Output of a DFT surrogate for materials that may not exist (not calculations).

crystal & symmetry & system & method & remark & result \\
\hline
Au3GaS4 & I-42m & - & ML-r2SCAN+rVV10 & - & modulus of rigidity 12.0 GPa \\
amorphous Ge0.6Zr0.4O1.4 on 4H-SiC & - & - & ML-r2SCAN with hybrid band edges & a learned potential made the glass; this method failed a lab check & electron injection barrier 0.33 eV \\
Ca2TiIr4Ge3 & P-4m2, No. 115 & - & ML-PBEsol & - & modulus of rigidity 52 GPa \\
Pd4AsTe3 & Cmmm, No. 65 & - & ML-r²SCAN & - & predicted band-gap energy 0.00 eV \\
melt-quenched amorphous (ZrO2)0.742(Y2O3)0.258 & - & - & ML-r2SCAN+rVV10 & a learned potential made the glass & ρ 5.38 g/cm³ \\
SnGeOF2 & C2/m & - & ML-r2SCAN+rVV10 & - & K_0 21.5 GPa \\
Ta2Si on AlGaAs2(110) & - & - & ML-r²SCAN & - & γ_int 1.47 J m⁻² \\
SrCoF5 & Pbcm & - & ML-r²SCAN & - & enthalpy of formation -3.09 eV per atom \\
Y3Fe2RhO9 & P2, No. 3 & - & ML-r2SCAN+U & - & effective mass of holes 4.5 m0 \\
ordered Ta1.8Nb1.2S (10-11) & R3m, No. 160 & - & ML-r2SCAN+rVV10 & - & electron work function 3.93 eV \\
Fr4Ag2Te2Sb (20-3) & C2/m, No. 12 & - & ML-r²SCAN & - & surface formation energy 0.18 J m⁻² \\
CdBe4Se5 & I-4m2 & Ga on Be's site, in the growth that favours it most & ML-r2SCAN with HSE06 band edges & further charges may be stable & defect formation energy at mid-gap 0.50 eV \\